These calculated values have been blurred a little, so none is exact.

The predicted energy of the lowest-lying structure found with net charge -1 and pair distance 5.08 Å, referenced to the closest pair for the Ti–F complex (Ti_Mo–F_S) in molybdenite (moly disulfide) (P63/mmc), using approximate DFT-r2SCAN, is about 0.66 eV.
Approximate DFT-r2SCAN | the N–Al complex (N_O–Al_La) in hexagonal lanthanum sesquioxide (P-3m1) (remark: N_O(+4) may not be converged) | binding energy for (Al_La-N_O) (q = +4) formed from Al_La (q = 0) + N_O (q = +4) (positive means attraction) | about 1.3 eV
In this work, the bulk-to-interface segregation energy ΔE_seg (AlAs bulk reference) for the Sn-for-Al or Sn-for-Ga substitution at the heterointerface of AlAs on (001)-oriented GaAs (0.78 × 10¹⁴ atoms per square centimeter) at the approximate DFT-r2SCAN level is 0.02 eV.
[approximate PBE0] The trap level Et − Ev (+/0) for the N–C complex (N_O–C_O) in corundum (aluminum(III) oxide) is 4.24 eV.
The entry for ZrSeS on WS2 records the approximate r2SCAN+rVV10 with HSE06 band edges CBM of ZrSeS relative to WS2 as -0.9 eV.
In this work, the bulk-to-interface segregation energy ΔE_seg (GaAs bulk reference) for interstitial F at the GaAs/Ge(001) interface (1.55 × 10¹⁴ atoms per square centimeter) at the approximate DFT-r2SCAN level is -0.22 eV.
Approximate DFT-HSE06 | the Fe–B complex (Fe_Ga–B_Ga) in GaN (gallium mononitride) | binding energy for neutral defects (positive means attraction) | 0.20 eV
The value we adopt for the approximate DFT-HSE06 E_rel of an interstitial in the Si0.5Ge0.5 interior vs. the main interface site of Br as an interstitial at the interface of Si0.5Ge0.5 on Si(001) (1.69×10¹⁴ per cm²) (remark: the alloy is an ordered stand-in) is about 0.0 eV.
The short answer is that the approximate r2SCAN with hybrid band edges conduction-edge offset (Zr0.9Nb0.1O1.49N0.37 relative to SiGe) for amorphous Zr0.9Nb0.1O1.49N0.37 on SiGe (remark: a learned potential made the glass; this method failed its lab check) is 0.8 eV.
Q: What is the approximate r2SCAN+rVV10 with HSE06 band edges VBM of PtSTe relative to Mo0.75W0.25Te2 for the 2D heterostructure Mo0.75W0.25Te2/PtSTe (remark: this method failed a lab check: barrier for holes)? A: 0.16 eV.
If approximate DFT-HSE06 is used for a nitrogen–aluminum divacancy (V_N–V_Al) in AlN (aluminium nitride) (remark: v_Al can rearrange into a lower defect), the resulting binding energy for neutral defects (positive means attraction) is about 5.64 eV.
For the unrelaxed interfacial separation energy per unit area of crystalline Ta3Ti on amorphous ZrO2 with 4.5 O/nm² between them (remark: a learned potential made the glass), approximate DFT-r2SCAN yields 3.30 J m⁻².
The table lists the approximate PBE0 binding energy for (Na_Mg-V_Mg) (q = -2) formed from Na_Mg (q = -1) + V_Mg (q = -1) (positive means attraction) for Na on Mg's site next to a vacancy of Mg in MgO (Fm-3m) as 0.01 eV.
With approximate HSE06+SOC, the CBM of GaP0.1875Sb0.8125 relative to Hg0.1875Mg0.8125Se for a Hg0.1875Mg0.8125Se/GaP0.1875Sb0.8125 heterostructure, pseudomorphic on InP(110) (remark: this method failed a lab check: barrier for electrons) is about 0.3 eV.
Method: approximate DFT-HSE06; property: binding energy for (Ca_Zr-H_i) (q = -3) formed from Ca_Zr (q = -2) + H_i (q = -1) (positive means attraction); structure: the H–Ca complex (H_i–Ca_Zr) in monoclinic zirconium(IV) oxide; value: -0.47 eV.
